1. amorphous N29Mo34Si37 at 3.314 g/cm³: ML-r²SCAN with HSE06's shift (remark: a learned potential made the glass; this method failed a lab check) refractive index at 633 nm 2.86
2. SrGaH5 [Pnma]: ML-r²SCAN shifted to the HSE06 gap refractive index at 589 nm (along c) 1.95